Approximate values from a learned model for possibly hypothetical materials:

Within ML-DFT-r2SCAN, the (10-1) surface of Zn2Cu2ZrSe5 in C2/m (from the bulk band edges) is found to have an ionization energy of 5.01 eV.

A Ge interstitial (Ge_{i}) in SrGeN2 in Pna2_1 was studied in ML-DFT-HSE06 (remark: further charges may be stable), where its acceptor level (1-/0) above Ev equals 2.67 eV.

Y3Mg2Cu3 in P63/mcm was studied in ML-DFT-r2SCAN, where its estimated Eg equals 0.00 eV.

Within ML-r²SCAN+rVV10, TbTe (100) [Fm-3m]/AlAsO4 (01-12) [P3_121] (remark: this method failed a lab check) is found to have a work per unit area to separate the interface into two free surfaces of 1.88 J/m2.

the YZnAs2(102) surface in P4/nmm was studied in ML-DFT-r2SCAN, where its ΔE_ads(H2O) at the r²SCAN level equals -1.04 eV.

Hf2VCo3 in R-3m was studied in ML-DFT-r2SCAN, where its plasma frequency ωp equals 3.60 eV.

monolayer InSe contacted by CoSi2 (111) was studied in ML-r²SCAN+rVV10 with HSE06 band edges (remark: this method failed a lab check), where its ΦBn equals 0.74 eV.

Within ML-DFT-HSE06, Li-site Er (Er_{Li}) in Li2ScRhO4 in P-3m1 (remark: further charges may be stable; 4f levels left out) is found to have a donor level (0/1+) above Ev of 2.66 eV.

Within ML-r²SCAN with hybrid band edges, the a-Ta0.7Ca0.3O1.25N0.53/GaN interface (remark: a learned potential made the glass; this method failed a lab check) is found to have a conduction-edge offset (Ta0.7Ca0.3O1.25N0.53 relative to GaN) of 1.00 eV.

the a-Sr0.7Y0.3O0.7N0.3/4H-SiC interface was studied in ML-r²SCAN with hybrid band edges (remark: a learned potential made the glass; this method failed a lab check), where its conduction-edge offset (Sr0.7Y0.3O0.7N0.3 relative to 4H-SiC) equals -0.81 eV.

Within ML-DFT-r2SCAN, CsK2BAs2 in C2 is found to have an ε∞ (r2SCAN) of 4.35.

Within ML-r²SCAN+rVV10 with HSE06 band edges, the K2Se (110) [Fm-3m]/GaSb (110) [F-43m] heterointerface is found to have a barrier height for holes going from K2Se to GaSb of -2.25 eV.

LiTi2Co2RhW6 in Cm was studied in ML-DFT-r2SCAN, where its estimated Eg equals 0.00 eV.

Within ML-DFT-HSE06, Zn2MnO4 in Imma is found to have an estimated Eg of 2.35 eV.

Within ML-r²SCAN+rVV10, ZnAuF3 in P2/m (remark: without LO-TO splitting) is found to have a maximum zone-center phonon frequency (no LO-TO splitting) of 494 1/cm.

TmIn3 (100) [Pm-3m]/Co2B (101) [I4/mcm], fit 2 was studied in ML-r²SCAN+rVV10 (remark: this method failed a lab check), where its work per unit area to separate the interface into two free surfaces equals 3.11 J/m2.

Within ML-r²SCAN and r²SCAN+rVV10, Zn3(PO4)2 in C2/c is found to have an ion-clamped dielectric constant of 2.71.

Within ML-DFT-r2SCAN, non-crystalline silicon zirconium oxynitride (Zr/(Si+Zr) = 0.26, N/(N+O) = 0.68) (remark: a learned potential made the glass) is found to have a DC dielectric constant of 11.8.

Within ML-DFT-HSE06, ZrGe7O16 in Immm (remark: without LO-TO splitting) is found to have a maximum zone-center phonon frequency (no LO-TO splitting) of 870 1/cm.

Fm-3m HoAs(100) on Pm-3m BaSnO3(100) was studied in ML-r²SCAN+rVV10 (remark: this method failed a lab check), where its work per unit area to separate the interface into two free surfaces equals 1.92 J/m2.

non-crystalline As0.45Te0.43Ge0.09S0.03 was studied in an ML model of a learned potential, where its ρ equals 5.08 g/cm^3.

amorphous SiO2/HfO2 with an oxide layer of 75% Ce and 25% La was studied in ML-DFT-r2SCAN (remark: a learned potential made the glass; this method failed a lab check; the HfO2 is largely crystalline), where its threshold voltage shift equals -0.510 V.

A neutral O vacancy defect (Vac_{O}) in In2Mo2O7 in P-1 (O-rich) was studied in ML-DFT-r2SCAN, where its defect formation enthalpy ΔHf equals 4.00 eV.

the InN (11-20) [P6_3mc]/GaAs (100) [F-43m] heterointerface, fit 2 was studied in ML-r²SCAN+rVV10 with HSE06 band edges, where its barrier height for holes going from InN to GaAs equals -0.88 eV.

Zr3Pd4Bi4 in I-42m was studied in ML-DFT-r2SCAN, where its E_f equals -0.60 eV/atom.

Within ML-r²SCAN+rVV10 with HSE06 band edges, monolayer SnSe contacted by Ag (111) (remark: this method failed a lab check) is found to have a ΦBn of 0.69 eV.

Within ML-r²SCAN+rVV10, Mg3Sc12Ag2Bi21 in Cmcm is found to have a plasma frequency ωp of 3.11 eV.

Within ML-DFT-r2SCAN, BaMg2WN4 in P3_121 (remark: without LO-TO splitting) is found to have a maximum zone-center phonon frequency (no LO-TO splitting) of 916 1/cm.

LiSr2CuAs2 in P2_1 was studied in ML-r²SCAN+rVV10, where its effective mass of holes equals 0.41 m0.

Within ML-r²SCAN+rVV10, Be(OH)F in Pnma is found to have a modulus of rigidity of 27.1 GPa.

the Be (0001)–B-terminated aluminium diboride-structured MgB2 (10−14) interface was studied in ML-r²SCAN+rVV10 (remark: this method failed a lab check), where its reversible work per unit area to separate the interface into two free surfaces equals 2.36 J/m2.

Within ML-DFT-r2SCAN, La2NiIn10 in I4/mmm is found to have a plasma frequency ωp of 3.37 eV.